Values estimated by a neural network (not first-principles results).

[ML-r2SCAN+U] LiCuZnO4 (Imma): hole effective mass m_p* = 2.2 m_0
[ML-r2SCAN+U] Zn4MnO5 (Cm): hole effective mass m_p* = 4 m_0